Estimated by a model fitted to DFT

## cubic ZrRu(111)/hexagonal magnesium(10-10) junction
surrogate r2SCAN+rVV10 results
work per unit area to separate the interface into two free surfaces: 3.2 J m⁻²

## hexagonal LiPd(10-10)/orthorhombic platinum digermanide (010) junction
surrogate r2SCAN+rVV10 results
work per unit area to separate the interface into two free surfaces: 2.7 J m⁻²

## P63/mmc Ru(0001) on P21/m V2O5(001)
surrogate r2SCAN+rVV10 results
remark: this method failed a lab check: work of separation
work per unit area to separate the interface into two free surfaces: 1.3 J m⁻²

## Ag(001) on Sr-ended SrMoO3(001) (cubic perovskite structure)
surrogate r2SCAN+rVV10 results
remark: this method has passed no lab check, and failed one on pairs that react
reversible work per unit area to separate the interface into two free surfaces: 1 J m⁻²

## hexagonal rhenium(0001)/rhombohedral LiRhO2(0001) junction
surrogate r2SCAN+rVV10 results
remark: this method failed a lab check: work of separation
work per unit area to separate the interface into two free surfaces: 0.7 J m⁻²

## hexagonal Zr5Ge3(10-10)/half-Heusler ThNiSn(110) junction
surrogate r2SCAN+rVV10 results
remark: this method failed a lab check: work of separation
work per unit area to separate the interface into two free surfaces: 2.9 J m⁻²

## tetragonal iron platinum (100)/cubic AuZn(111) junction
surrogate r2SCAN+rVV10 results
work per unit area to separate the interface into two free surfaces: 3.4 J m⁻²

## Fm-3m TaN(100) on Pnnm FeAs2(101)
surrogate r2SCAN+rVV10 results
remark: this method failed a lab check: work of separation
work per unit area to separate the interface into two free surfaces: 2.6 J m⁻²

## monoclinic CuAl(11-2)/orthorhombic copper germanium telluride (010) junction
surrogate r2SCAN+rVV10 results
work per unit area to separate the interface into two free surfaces: 1.2 J m⁻²

## cubic yttrium phosphide (100)/bcc vanadium(110) junction
surrogate r2SCAN+rVV10 results
work per unit area to separate the interface into two free surfaces: 2.6 J m⁻²

## rock-salt protactinium nitride (111)/hexagonal InGaO3(0001) junction
surrogate r2SCAN+rVV10 results
remark: this method failed a lab check: work of separation
work per unit area to separate the interface into two free surfaces: 4.5 J m⁻²

## hexagonal tungsten diselenide (0001)/MoSi2-type OsAl2(101) junction
surrogate r2SCAN+rVV10 results
work per unit area to separate the interface into two free surfaces: 0.6 J m⁻²

## tetragonal barium titanate (100)/cubic gallium phosphide (100) junction
surrogate r2SCAN+rVV10 results
work per unit area to separate the interface into two free surfaces: 1.3 J m⁻²

## CrB-type tantalum monoboride (010)/hexagonal tantalum diboride (10-11) junction
surrogate r2SCAN+rVV10 results
work per unit area to separate the interface into two free surfaces: 4.6 J m⁻²

## hcp lutetium(10-10)/hexagonal molybdenum ditelluride (0001) junction
surrogate r2SCAN+rVV10 results
remark: this method failed a lab check: work of separation
work per unit area to separate the interface into two free surfaces: 1.5 J m⁻²

## tetragonal titanium trialuminide (001)/tetragonal zinc gallium telluride (100) junction
surrogate r2SCAN+rVV10 results
remark: this method failed a lab check: work of separation
work per unit area to separate the interface into two free surfaces: 1.3 J m⁻²